amorphous Al2O3-Ta2O5-SiO2 (molar ratio 30.2:28.6:41.3) by ML-r2SCAN (remark: a learned potential made the glass) => predicted energy gap including band tails 3.76 eV
amorphous As17Sb14Te37Se32 by ML-HSE06 (remark: a learned potential made the glass) => predicted bandgap energy with band tails omitted 1.47 eV
amorphous Al2O3-Sc2O3-GeO2 (molar ratio 41.9:29.1:29.1) by ML-HSE06 (remark: a learned potential made the glass) => predicted energy gap including band tails 5.15 eV
amorphous Ta0.56Si0.44O2.02N0.18 by ML-HSE06 (remark: a learned potential made the glass) => predicted energy gap including band tails 4.14 eV
amorphous As45S34Sb21 by ML-HSE06 (remark: a learned potential made the glass) => predicted bandgap energy with band tails omitted 1.84 eV
amorphous La0.56Si0.44O1.47N0.16 by ML-r2SCAN (remark: a learned potential made the glass) => predicted energy gap including band tails 3.77 eV
amorphous Te38Si22S15As14Sb11 by ML-HSE06 (remark: a learned potential made the glass) => predicted bandgap energy with band tails omitted 1.82 eV
amorphous Ta2O5-SiO2-La2O3 (molar ratio 45.3:43.8:10.9) by ML-r2SCAN (remark: a learned potential made the glass) => predicted energy gap including band tails 3.83 eV
amorphous S46Sb22As20Ge12 by ML-HSE06 (remark: a learned potential made the glass) => predicted bandgap energy with band tails omitted 2.07 eV
amorphous Se32Ge29Te21As18 by ML-r2SCAN+D3 (remark: a learned potential made the glass) => predicted bandgap energy with band tails omitted 1.24 eV
amorphous La2O3-SiO2-Y2O3 (molar ratio 38.5:46.2:15.4) by ML-r2SCAN (remark: a learned potential made the glass) => predicted energy gap including band tails 4.34 eV
amorphous Si51S26Sb12Te11 by ML-HSE06 (remark: a learned potential made the glass) => predicted bandgap energy with band tails omitted 1.87 eV
amorphous Ge14Sb14Se72 by ML-HSE06 (remark: a learned potential made the glass) => predicted bandgap energy with band tails omitted 2.03 eV
amorphous S38Si25Sb18Ge14Se5 by ML-r2SCAN+D3 (remark: a learned potential made the glass) => predicted bandgap energy with band tails omitted 1.61 eV
amorphous Ga2O3-Sc2O3-TiO2 (molar ratio 52.3:31.2:16.5) by ML-HSE06 (remark: a learned potential made the glass) => predicted energy gap including band tails 4.53 eV
amorphous Si0.81Mg0.19O1.34N0.31 by ML-HSE06 (remark: a learned potential made the glass) => predicted energy gap including band tails 4.72 eV
amorphous Mg39Al33Ta28 oxide by ML-r2SCAN (remark: a learned potential made the glass) => predicted energy gap including band tails 3.99 eV
amorphous Y0.51Al0.49O1.17N0.22 by ML-HSE06 (remark: a learned potential made the glass) => predicted energy gap including band tails 4.10 eV
amorphous Si49Al44La7 oxide by ML-HSE06 (remark: a learned potential made the glass) => predicted energy gap including band tails 5.61 eV
amorphous La0.52Si0.34Al0.14O1.19N0.32 by ML-r2SCAN (remark: a learned potential made the glass) => predicted energy gap including band tails 3.30 eV
amorphous Al22.8Si13.4Y2.4La2O42.1N17.2 by ML-r2SCAN (remark: a learned potential made the glass) => predicted energy gap including band tails 3.30 eV
amorphous Sb65La19Y16 oxynitride with 40% N by ML-HSE06 (remark: a learned potential made the glass) => predicted energy gap including band tails 2.87 eV
amorphous S70Sc21Ge9 by ML-r2SCAN+D3 (remark: a learned potential made the glass) => predicted bandgap energy with band tails omitted 2.22 eV
amorphous SiO2-Al2O3-Y2O3 (molar ratio 77.3:11.7:11) by ML-HSE06 (remark: a learned potential made the glass) => predicted energy gap including band tails 5.84 eV